{"compound": "tetragonal BaSr2GaO4F", "space_group": "I4/mcm", "system": "neutral vacant gallium site (Va_Ga), in the gallium-rich limit", "method": "ML-DFT-r2SCAN", "change in total magnetization [μB]": 1.0}
{"compound": "BaPdIn4", "space_group": "Cmcm", "system": "neutral Ba vacancy, Ba-rich", "method": "ML-DFT-r2SCAN", "change in total magnetization [μB]": 0.0}
{"compound": "cubic ZrV2O7", "space_group": "Pa-3", "system": "neutral vacant vanadium site (Va_V), in the vanadium-rich limit", "method": "ML-DFT-r2SCAN", "change in total magnetization [μB]": 1.0}
{"compound": "hexagonal YBiO3", "space_group": "P6_3cm", "system": "neutral vacant bismuth site (Va_Bi), in the bismuth-rich limit", "method": "ML-DFT-r2SCAN", "change in total magnetization [μB]": 1.0}
{"compound": "CuZn2GaTe4", "space_group": "I-42m", "system": "neutral Te vacancy, Te-rich", "method": "ML-r²SCAN+rVV10", "change in total magnetization [μB]": 0.0}
{"compound": "rhombohedral Be2(BO3)I", "space_group": "R-3c", "system": "neutral vacant iodine site (Va_I), in the iodine-rich limit", "method": "ML-r²SCAN+U", "change in total magnetization [μB]": 1.0}
{"compound": "cubic Ba4P2Se", "space_group": "Fd-3m", "system": "neutral vacant selenium site (Va_Se), in the selenium-rich limit", "method": "ML-r²SCAN+rVV10", "change in total magnetization [μB]": 0.0}
{"compound": "cubic Y3ScO6", "space_group": "Ia-3", "system": "neutral vacant oxygen site (Va_O), in the oxygen-rich limit", "method": "ML-DFT-r2SCAN", "change in total magnetization [μB]": 0.0}
{"compound": "tetragonal MgHg2Cd2S5", "space_group": "I-4m2", "system": "neutral vacant sulfur site (Va_S), in the sulfur-rich limit", "method": "ML-r²SCAN+rVV10", "change in total magnetization [μB]": 0.0}
{"compound": "tetragonal VZn4", "space_group": "I4/m", "system": "neutral vacant zinc site (Va_Zn), in the zinc-rich limit", "method": "ML-DFT-r2SCAN", "change in total magnetization [μB]": 0.0}
{"compound": "orthorhombic HfSc20Si3Se8S15", "space_group": "Immm", "system": "neutral vacant hafnium site (Va_Hf), in the hafnium-rich limit", "method": "ML-DFT-r2SCAN", "change in total magnetization [μB]": 0.0}
{"compound": "monoclinic GeSi9O20", "space_group": "C2/m", "system": "neutral vacant germanium site (Va_Ge), in the germanium-rich limit", "method": "ML-DFT-r2SCAN", "change in total magnetization [μB]": 0.6}
{"compound": "orthorhombic LaLiIn4", "space_group": "Cmcm", "system": "neutral vacant lanthanum site (Va_La), in the lanthanum-rich limit", "method": "ML-DFT-r2SCAN", "change in total magnetization [μB]": 0.0}
{"compound": "orthorhombic K2SiO4", "space_group": "Pnma", "system": "neutral vacant silicon site (Va_Si), in the silicon-rich limit", "method": "ML-r²SCAN+U", "change in total magnetization [μB]": 0.0}
{"compound": "Y7SiBN10", "space_group": "R3", "system": "neutral B vacancy, B-rich", "method": "ML-DFT-r2SCAN", "change in total magnetization [μB]": 1.1}
{"compound": "cubic Ti4GeTe8", "space_group": "F-43m", "system": "neutral vacant germanium site (Va_Ge), in the germanium-rich limit", "method": "ML-DFT-r2SCAN", "change in total magnetization [μB]": -0.4}